Rough figures, taken from calculations and perturbed at random

The nearest-neighbour configuration of the V_N defect and interstitial H in wurtzite AlN was studied in approximate HSE06, where its binding energy of the -1 complex equals 0.76 eV.
Substitutional F on the O site immediately neighbouring the Sr vacancy in antiferrodistortive SrTiO3 was studied in approximate HSE06 (remark: sensitive to the host's soft mode; the perfect host can distort, which the reference lacks), where its fixed-charge binding energy (q = -1) equals -0.03 eV.
Within approximate HSE06, nitrogen substituting for oxygen next to nitrogen in place of one oxygen atom in rhombohedral LaAlO3 is found to have a +3/+2 thermodynamic level below the CBM of 4.07 eV.
Cl migration by the vacancy mechanism in In2O3 (Ia-3) (bixbyite, on O's site, paired with a vacancy of O, charge +3) was studied in approximate r2SCAN, where its rate-limiting migration barrier (in all three dimensions) equals 1.97 eV.
Within approximate HSE06, the C_O-Nb_Zr complex in monoclinic ZrO2 (P21/c) (remark: the host may rearrange around C_O–Nb_Zr(+5); C_O–Nb_Zr(+5) may not be converged; the host may rearrange around C_O(+4)) is found to have a binding energy of the pair in charge state +5 of 0.31 eV.
A complex of an extra, interstitial C atom and a N interstitial in 4H-SiC was studied in approximate HSE06 (remark: N_i can rearrange into a lower defect), where its pair binding energy (C_i(+1) + N_i(0) → C_i–N_i(+1)) equals 4.81 eV.
Within approximate HSE06, the V_N-V_Si pair in β-Si3N4 (remark: v_Si can rearrange into a lower defect) is found to have a fixed-charge binding energy (q = +2) of 3.8 eV.
Within approximate HSE06, a single N atom replacing O paired with Sn on the Hf sublattice at nearest-neighbour distance in monoclinic HfO2 is found to have a transition level above valence band (+1/-1) of 1.67 eV.
S replacing a C atom paired with a vacant C site in diamond (C) was studied in approximate HSE06, where its 0/-1 transition level relative to the CBM (downward) equals 1.34 eV.
N on O's site next to Sc on Mg's site in MgO (Fm-3m) was studied in approximate HSE06, where its +2/+1 thermodynamic level (from VBM) equals 0.59 eV.
The Hf_In substitutional defect next to a single Li atom replacing Zn in crystalline InGaZnO4, with Ga and Zn ordered in rows was studied in approximate HSE06, where its Fermi-level-dependent binding energy at the conduction band's bottom equals 0.7 eV.
Within approximate HSE06, Mg occupying one Ga site directly beside Ca occupying one Ga site in wurtzite GaN (P63mc) is found to have a 0/-1 thermodynamic level (from VBM) of 0.38 eV.
A nearest-neighbor pair of an yttrium atom occupying an aluminum site and carbon on the aluminum site in alpha-Al2O3 (R-3c) was studied in approximate HSE06, where its binding energy (positive if they attract) (C_Al(+2) + Y_Al(0) → C_Al–Y_Al(+2)) equals 0.62 eV.
The Si_Ga-Zn_Ga complex in zinc-blende GaAs was studied in approximate HSE06, where its complex binding energy with E_F at the valence band's top equals 0.1 eV.
Within approximate HSE06, the Ar interstitial in charge state 0 in rutile TiO2 (remark: In r2SCAN a form with the displaced host atom further from the guest, or the host further rearranged, lies up to 0.3 eV below the lowest compact form) is found to have a migration barrier (along [0 0 1]) of 0.97 eV.
Cl on the S sublattice in the first coordination shell of Cl occupying one S site in bulk 2H-WS2 was studied in approximate HSE06 (remark: Cl_S–Cl_S(+2) has its parts in two layers), where its thermodynamic charge transition level (+2/+1) from the valence band equals 0.64 eV.
Within approximate HSE06, N on O's site in HfZrO4 (Pc) (an ordered alloy) (remark: the host may rearrange around N_O(+7); N_O(+7) may not be converged; the host may rearrange around N_O(+5); N_O(+5) may not be converged) is found to have a +7/+5 level relative to the VBM of 0.4 eV.
Interstitial K in α-quartz SiO2 was studied in approximate HSE06 (remark: the host may rearrange around K_i(-1)), where its +1/-1 level, VBM-referenced equals 6.51 eV.
Ta in interstitial configuration with charge +1 in ZnTe (F-43m) (zinc-blende, unpaired electrons: 2) was studied in approximate r2SCAN (remark: The search reached its limit of time before it had tried every likely hop, so a lower path is likelier than usual), where its long-range migration barrier (in all three dimensions) equals 1.39 eV.
A complex of substitutional phosphorus on the germanium sublattice and an oxygen vacancy in α-quartz GeO2 was studied in approximate HSE06 (remark: P_Ge–v_O(0) is lower with its parts further apart), where its binding energy of the 0 complex equals 0.14 eV.
Within approximate HSE06, the 1NN complex of one Zn atom in an interstitial position with S substituting for O in wurtzite ZnO (P63mc) is found to have a charge-neutral pair binding energy of 0.23 eV.
Within approximate HSE06, the Fe_Ga substitutional defect paired with Zn at a site normally held by Ga at nearest-neighbour distance in beta-Ga2O3 is found to have a binding energy associated with Fe_Ga(0) + Zn_Ga(-1) → Fe_Ga–Zn_Ga(-1) of 0.66 eV.
Within approximate HSE06, Li replacing a Zn atom next to a vacant Se site in cubic ZnSe is found to have a binding energy evaluated at the valence band's top of 1.46 eV.
The first-neighbour pair formed by the O monovacancy and one Ge atom in place of a host Y atom in C-type Y2O3 was studied in approximate HSE06, where its transition level for +1/-1 relative to the VBM equals 4.4 eV.
A nearest-neighbor pair of a Cl atom at an interstitial site and Ge at a Si site in diamond cubic Si (Fd-3m) was studied in approximate HSE06, where its complex binding energy with E_F at mid-gap equals -0.06 eV.
Silicon substituting for hafnium beside boron on the silicon site in hafnon, HfSiO4 was studied in approximate HSE06, where its fixed-charge binding energy (q = -2) equals 0.03 eV.
Within approximate HSE06, a nearest-neighbor pair of a H interstitial and Y on the Sn site in litharge-type SnO is found to have a charge-neutral pair binding energy of 1.34 eV.
Sb migration by the interstitial mechanism in BeO (P63mc) (wurtzite, charge +3) was studied in approximate r2SCAN (remark: In r2SCAN a form with the displaced host atom further from the guest, or the host further rearranged, lies up to 0.1 eV below the lowest compact form), where its kinetic barrier to long-range diffusion (in all three dimensions) equals 2.26 eV.
The nearest-neighbour pair of an empty Ga lattice site and a single N atom replacing P in zinc-blende GaP was studied in approximate HSE06 (remark: N_P–v_Ga can rearrange into a lower defect), where its transition level above valence band (-1/-2) equals 0.74 eV.
Within approximate r2SCAN, the interstitial In atom in the +1 charge state in MoS2 (P63/mmc) (bulk 2H) (remark: r2SCAN's barrier changed by -0.25 eV from the smaller supercell to the larger, so it may not be converged in the cell's size) is found to have a migration energy (within the (0 0 1) plane) of 1.71 eV.
Within approximate r2SCAN, the interstitial H atom with charge +1 in SiGe (ordered zinc-blende) is found to have a migration enthalpy (in all three dimensions) of 0.47 eV.
Within approximate HSE06, the O_As-Te_As pair in zinc-blende AlAs is found to have a pair binding energy for a Fermi level at the valence band's top of -0.05 eV.